Calculated results with some random noise added

The Lu_Hf-S_O pair in monoclinic HfO2 (P21/c) was studied in approximate HSE06 (remark: a level of Lu_Hf–S_O may be missing), where its binding energy when E_F lies at mid-gap equals 0.15 eV.

A nearest-neighbor pair of a V_Si vacancy and substitutional Zr on the Si sublattice in low quartz (SiO2) was studied in approximate HSE06 (remark: Zr_Si–v_Si(-2) can rearrange into a lower defect; Zr_Si–v_Si(-2) may not be converged; Zr_Si–v_Si can rearrange into a lower defect), where its ε(-1/-2) referenced to the valence band edge equals 5.8 eV.

Within approximate HSE06, the O_C-F_i pair in 4H-SiC is found to have a pair binding energy for a Fermi level at the valence band's top of 0.78 eV.

Within approximate HSE06, a nearest-neighbor pair of Ti on the Mg site and B substituting for Mg in rock-salt MgO (remark: B_Mg–Ti_Mg can rearrange into a lower defect) is found to have a transition level for 0/-1 relative to the VBM of 5.98 eV.

Within approximate HSE06, one Al atom in place of a host Ga atom as a nearest neighbour of Sc occupying one Ga site in wurtzite GaN (P63mc) is found to have a fixed-charge binding energy (q = 0) of -0.05 eV.

One Mg atom in place of a host Al atom with one Ti atom in place of a host Al atom as its nearest neighbour in alpha-Al2O3 (R-3c) was studied in approximate HSE06, where its binding energy (attraction positive) for Mg_Al(-1) + Ti_Al(0) → Mg_Al–Ti_Al(-1) equals 0.25 eV.

Migration of interstitial manganese in ZnSe (F-43m) (zinc-blende, charge +2, unpaired electrons: 5) was studied in approximate r2SCAN, where its rate-limiting migration barrier (in all three dimensions) equals 0.7 eV.

Au(i) carrying total charge -1 in wurtzite BeO was studied in approximate r2SCAN (remark: In r2SCAN a form with the displaced host atom further from the guest, or the host further rearranged, lies up to 0.3 eV below the lowest compact form), where its activation energy for migration (within the (0 0 1) plane) equals 1.04 eV.